Estimates, from a fitted model

For each compound: ML-estimated highest phonon frequency [THz]; ML-estimated volume per atom [Å³/atom]
Ag$_{0.05}$Rb$_{1.95}$Cd$_2$S$_3$O$_{12}$ = 37, 14.82
La2 Na2 O10 Zr3 = 23, 13.96
CsTiNO = 27, 18.37
KAl$_{0.1}$Ni$_{0.9}$F$_3$ = 15, 13.10
Ru$_{0.6}$Co$_{2.4}$B = 17, 9.86
Lu2 O6 Se1 = 26, 12.20
Gd4 O12 Si3 = 29, 12.41
Fe$_{0.04}$Sr$_{0.96}$In$_2$O$_4$ = 18, 13.10